YRh2In (P4/mmm) / ML-r2SCAN meta-GGA / figure of merit ρ0λ: 38.9 ×10⁻¹⁶ Ω m²
Mg7Zn2Al2 (Pm-3m) / ML-r2SCAN meta-GGA / figure of merit ρ0λ: 14.6 ×10⁻¹⁶ Ω m²
NiAu6Cu5 (Cmcm) / ML-r2SCAN meta-GGA / figure of merit ρ0λ: 10.5 ×10⁻¹⁶ Ω m²
Ba2Ir3Sn2 (C2/m) / ML-r2SCAN meta-GGA / figure of merit ρ0λ: 28.2 ×10⁻¹⁶ Ω m²
In4Au3Bi (I4/mmm) / ML-r2SCAN meta-GGA / figure of merit ρ0λ: 12.6 ×10⁻¹⁶ Ω m²
Si6In5C2 (P3) / ML-r2SCAN meta-GGA / figure of merit ρ0λ: 37.6 ×10⁻¹⁶ Ω m²
Ti6Nb3OTa2 (C2/m) / ML-r2SCAN meta-GGA / figure of merit ρ0λ: 12.8 ×10⁻¹⁶ Ω m²
BaSrMg12Al5 (P2_1/c) / ML-r2SCAN meta-GGA / figure of merit ρ0λ: 24.4 ×10⁻¹⁶ Ω m²
BiOs2 (Imma) / ML-r2SCAN meta-GGA / figure of merit ρ0λ: 15.7 ×10⁻¹⁶ Ω m²
InZn8Cu2 (C2/m) / ML-r2SCAN meta-GGA / figure of merit ρ0λ: 10.3 ×10⁻¹⁶ Ω m²
TiCoIrPd (F-43m) / ML-r2SCAN meta-GGA / figure of merit ρ0λ: 14.3 ×10⁻¹⁶ Ω m²
LaScZn (Pnma) / ML-r2SCAN meta-GGA / figure of merit ρ0λ: 69 ×10⁻¹⁶ Ω m²
La9Cu6Pd2Au (P-3m1) / ML-r2SCAN meta-GGA / figure of merit ρ0λ: 13.9 ×10⁻¹⁶ Ω m²
DyNb2Co9 (R-3m) / ML-r2SCAN meta-GGA / figure of merit ρ0λ: 16.0 ×10⁻¹⁶ Ω m²
Sr2Cu4NP3 (P-4m2) / ML-r2SCAN meta-GGA / figure of merit ρ0λ: 17.7 ×10⁻¹⁶ Ω m²
Sc2Ni2Zn (Immm) / ML-r2SCAN meta-GGA / figure of merit ρ0λ: 12.9 ×10⁻¹⁶ Ω m²
Al5Co5Ni9Ru6 (C2/c) / ML-r2SCAN meta-GGA / figure of merit ρ0λ: 17.2 ×10⁻¹⁶ Ω m²
Ba4HfNb3Sn8Ir3Pd (P-1) / ML-r2SCAN meta-GGA / figure of merit ρ0λ: 39.7 ×10⁻¹⁶ Ω m²
LaCa2In (Cm) / ML-r2SCAN meta-GGA / figure of merit ρ0λ: 69 ×10⁻¹⁶ Ω m²
Mg2IrAl (Pmmn) / ML-r2SCAN meta-GGA / figure of merit ρ0λ: 13.2 ×10⁻¹⁶ Ω m²
CrGa3GePd5Au (P6_3/m) / ML-r2SCAN meta-GGA / figure of merit ρ0λ: 17.9 ×10⁻¹⁶ Ω m²
MgGa4 (I4/mmm) / ML-r2SCAN meta-GGA / figure of merit ρ0λ: 13.7 ×10⁻¹⁶ Ω m²
NbMn2Te2Se (P2_1/m) / ML-r2SCAN+rVV10 / figure of merit ρ0λ: 95 ×10⁻¹⁶ Ω m²
Yb7Co4SiGe12 (P4/m) / ML-r2SCAN meta-GGA / figure of merit ρ0λ: 24.3 ×10⁻¹⁶ Ω m²
Sb2Po2Te (R-3m) / ML-r2SCAN+rVV10 / figure of merit ρ0λ: 430 ×10⁻¹⁶ Ω m²
Hf2AgAu4Sn3 (P-4m2) / ML-r2SCAN meta-GGA / figure of merit ρ0λ: 24.5 ×10⁻¹⁶ Ω m²
Sr3TmFe3P8Rh (P-6m2) / ML-r2SCAN meta-GGA / figure of merit ρ0λ: 42.8 ×10⁻¹⁶ Ω m²
La6Ni (Cmcm) / ML-r2SCAN meta-GGA / figure of merit ρ0λ: 24.3 ×10⁻¹⁶ Ω m²
Ca3Ni2FSn3 (P-62m) / ML-r2SCAN meta-GGA / figure of merit ρ0λ: 24.5 ×10⁻¹⁶ Ω m²
ScAl6Zn6Ga4C (P-3m1) / ML-r2SCAN meta-GGA / figure of merit ρ0λ: 14.2 ×10⁻¹⁶ Ω m²
AlIn6Sb2 (P-62m) / ML-r2SCAN+rVV10 / figure of merit ρ0λ: 16.2 ×10⁻¹⁶ Ω m²
RaRhIrO6 (P4/n) / ML-r2SCAN meta-GGA / figure of merit ρ0λ: 85 ×10⁻¹⁶ Ω m²